Estimated by a model fitted to DFT

Within ML-HSE, B on Al's site next to Ti on Al's site in rhombohedral LaAlO3 (R-3c) (remark: shallow levels aren't counted) is found to have a transition level above valence band (+1/0) of 4.06 eV.
Within ML-predicted HSE, Sn on Mg's site next to interstitial Fe in MgO (Fm-3m) is found to have a binding energy (positive if they attract) (Sn_Mg(+2) + Fe_i(+2) → Sn_Mg–Fe_i(+4)) of -1.7 eV.
Within ML-predicted r²SCAN, interstitial palladium diffusion in cuprite Cu₂O (No. 224) (net charge 0) is found to have a migration barrier of 0.64 eV.
Within ML-predicted r²SCAN, vacancy-assisted diffusion of substitutional cadmium on carbon sites in 4H-SiC (No. 186) (doubly positive) is found to have a migration barrier of 4.49 eV.
Within surrogate r²SCAN, interstitial lutetium diffusion in ZnO (triply positive) is found to have a migration barrier of 1.18 eV.
A defect pair of an oxygen interstitial defect and a fluorine-on-sulfur substitution (Oᵢ–F_S) in 2H-MoS₂ (No. 194) was studied in estimated HSE, where its binding energy (positive if they attract) (between neutral defects) equals 0.51 eV.
A defect pair of a fluorine interstitial defect and a copper interstitial defect (Fᵢ–Cuᵢ) in GaN was studied in surrogate HSE, where its binding energy (positive if they attract) (Fermi level at mid-gap) equals 0.92 eV.
Within estimated HSE, a defect pair of a hydrogen interstitial defect and a beryllium interstitial defect (Hᵢ–Beᵢ) in AlN (remark: shallow levels aren't counted) is found to have a transition level below conduction band (+3/+1) of 3.93 eV.
A defect pair of a phosphorus substitutional and a nitrogen substitutional (PGe–NGe) in Ge was studied in ML-estimated HSE, where its binding energy (positive if they attract) (N_Ge(-1) + P_Ge(+1) → N_Ge–P_Ge(0)) equals 1.1 eV.
A defect pair of a scandium-on-zirconium substitution and an arsenic-on-zirconium substitution (ScZr–AsZr) in zircon-type ZrSiO₄ was studied in ML-HSE (remark: shallow levels aren't counted), where its transition level above valence band (+1/0) equals 0.35 eV.
Ga on Hf's site next to La on Hf's site in HfZrO4 (Pc) (an ordered alloy) was studied in ML-estimated HSE (remark: shallow levels aren't counted), where its transition level above valence band (-2/-4) equals 5.46 eV.
Within surrogate HSE, a defect pair of a sodium interstitial defect and a silver-on-zirconium substitution (Naᵢ–Ag_Zr) in m-ZrO₂ is found to have a binding energy (positive if they attract) (Ag_Zr(+1) + Na_i(+1) → Ag_Zr–Na_i(+2)) of 0.24 eV.
A defect pair of a titanium-on-hafnium substitution and a scandium-on-hafnium substitution (TiHf–ScHf) in zircon-type HfSiO₄ was studied in ML-predicted HSE, where its binding energy (positive if they attract) (Sc_Hf(-1) + Ti_Hf(0) → Sc_Hf–Ti_Hf(-1)) equals 0.04 eV.
Within surrogate HSE, a defect pair of antisite nitrogen on the boron sublattice and a germanium-on-boron substitution (NB–GeB) in hexagonal BN (remark: shallow levels aren't counted) is found to have a transition level above valence band (+2/+1) of 0.67 eV.
Within ML-estimated HSE, interstitial C next to interstitial Co in diamond cubic Si (Fd-3m) (remark: shallow levels aren't counted) is found to have a transition level above valence band (0/-1) of 0.87 eV.
Interstitial palladium diffusion in ZnTe (doubly positive) was studied in ML-predicted r²SCAN, where its migration barrier equals 0.65 eV.
A defect pair of a zinc-on-aluminum substitution and a fluorine-on-arsenic substitution (ZnAl–FAs) in AlAs was studied in ML-HSE (remark: shallow levels aren't counted), where its transition level above valence band (+1/-1) equals 1.38 eV.
Within ML-estimated HSE, a defect pair of a nitrogen interstitial defect and a zirconium-on-silicon substitution (Nᵢ–Zr_Si) in quartz (SiO₂) (No. 154) is found to have a binding energy (positive if they attract) (Zr_Si(0) + N_i(0) → Zr_Si–N_i(0)) of 0.42 eV.
Within estimated HSE, a defect pair of a nitrogen interstitial defect and a copper-on-gallium substitution (Nᵢ–Cu_Ga) in GaAs is found to have a binding energy (positive if they attract) (between neutral defects) of 0.97 eV.
Within estimated HSE, vacancy-assisted diffusion of substitutional hafnium on beryllium sites in wurtzite BeO (No. 186) (doubly negative) is found to have a migration barrier of 2.62 eV.
A defect pair of a tin-on-lanthanum substitution and a silicon-on-lanthanum substitution (SnLa–SiLa) in hexagonal La₂O₃ (No. 164) was studied in ML-predicted HSE, where its binding energy (positive if they attract) (Si_La(-1) + Sn_La(-3) → Si_La–Sn_La(-4)) equals 0.56 eV.
A defect pair of a beryllium interstitial defect and a carbon-on-oxygen substitution (Beᵢ–C_O) in Si₂N₂O (No. 36) was studied in estimated HSE, where its binding energy (positive if they attract) (C_O(-1) + Be_i(+2) → C_O–Be_i(+1)) equals 3.15 eV.
Within ML-estimated HSE, Li on In's site next to interstitial Cl in zinc-blende InP (F-43m) is found to have a binding energy (positive if they attract) (between neutral defects) of 2.18 eV.
Vacancy-assisted diffusion of substitutional sodium on platinum sites in Pt was studied in ML-r²SCAN, where its migration barrier equals 1.63 eV.